Zr3N4 [R3m] by ML-HSE => estimated band gap 1.9 eV
LiBSe$_{2}$ [Pna2$_{1}$], Se$_{B}$ defect, defect formation energy minimized over growth conditions by ML-r2SCAN with HSE06 band edges (remark: further charges may be stable) => midgap formation energy 2.0 eV
a-Mg$_{32.2}$Si$_{14.5}$O$_{37.9}$N$_{15.5}$ by ML-r²SCAN (remark: a learned potential made the glass) => formation energy per atom -2.3 eV atom⁻¹
Fm$\bar{3}$m NbN(100)/F$\bar{4}$3m BeS(111)B by ML-r2SCAN+rVV10 with HSE06 band edges (remark: this method failed a lab check) => Schottky barrier Φ$_{n}$ 1.4 eV
P$\bar{4}$3m Cu$_{3}$TaS$_{4}$(110)/Ia$\bar{3}$ La$_{2}$O$_{3}$(110) by ML-r2SCAN+rVV10 with HSE06 band edges => E$_{v}$(Cu$_{3}$TaS$_{4}$) - E$_{v}$(La$_{2}$O$_{3}$) 1.1 eV
In$_{x}$Ga$_{1-x}$As (x = 0.0625)–In$_{0.1875}$Al$_{0.3125}$Ga$_{0.5}$As$_{0.8125}$Sb$_{0.1875}$ heterointerface, strained to GaAs$_{0.625}$P$_{0.375}$ (110) by ML-HSE06 with spin–orbit coupling (remark: this method failed a lab check) => E$_{c}$(In$_{0.1875}$Al$_{0.3125}$Ga$_{0.5}$As$_{0.8125}$Sb$_{0.1875}$) - E$_{c}$(In$_{0.0625}$Ga$_{0.9375}$As) 0.0 eV
Pt [Fm$\bar{3}$m], isolated Cu solute atom by ML-r²SCAN => solution energy relative to the elemental solute -0.4 eV
KPt$_{2}$S$_{3}$ [R$\bar{3}$m], (11$\bar{2}$0) facet by ML-r²SCAN => IP 4.8 eV
Cmcm BaPd(010) with a P$\bar{4}$m2 InGaSb$_{2}$(100) [zincblende (110)] overlayer by ML-r2SCAN+rVV10 (remark: this method failed a lab check) => work of separation 1.0 J m-2
amorphous Si88Ba9Zr3 oxide by ML-r²SCAN (remark: a learned potential made the glass) => ε$_{s}$ 5.1
amorphous gallium-silicon-antimony-sulfur (17 at.% Ga, 5 at.% Si, 46 at.% Sb and 32 at.% S) by ML-r2SCAN+D3 (remark: a learned potential made the glass) => formation energy per atom -0.2 eV atom⁻¹
monoclinic Gd$_{4}$Al$_{2}$O$_{9}$, (010) facet by ML-r²SCAN => IP 5.0 eV
Ca$_{6}$CoN$_{5}$ [P6$_{3}$/mcm], (10$\bar{1}$2) facet, from the bulk band edges by ML-r²SCAN => IP 2.5 eV
a-Lu$_{25}$P$_{10.7}$O$_{64.3}$ by ML-r2SCAN+rVV10 (remark: a learned potential made the glass) => formation energy per atom -3.4 eV atom⁻¹
K2NaSc3F12 [P4/mnc] by ML-r²SCAN => electron band mass 8 mₑ
Hf24GeSi7O64 [P-42m], (111) surface by ML-r²SCAN => E$_{surf}$ 1.6 J m-2